- Zn₀.₈₇₅Mg₀.₁₂₅Se₀.₉₃₇₅Te₀.₀₆₂₅/In₀.₅Ga₀.₅P interface grown on GaAs(001): ML-HSE06 with spin–orbit coupling (remark: this method failed a lab check) valence band offset (Zn₀.₈₇₅Mg₀.₁₂₅Se₀.₉₃₇₅Te₀.₀₆₂₅ relative to In₀.₅Ga₀.₅P) -0.3 eV